CuSe2–4H-SiC(0001) interface by ML-r2SCAN → interface energy 1.2 J/m²
AgVRhAs2 (I-4m2, no. 119) by ML-r2SCAN → estimated band gap 0.0 eV
SrCu8Nb3 (P312, no. 149) by ML-r2SCAN → energy of formation 0.1 eV per atom
I41/amd ScPO4(110) on Pm-3m BaNbO3(100) by ML-r2SCAN+rVV10 (remark: this method failed a lab check) → work of separation 1.0 J/m²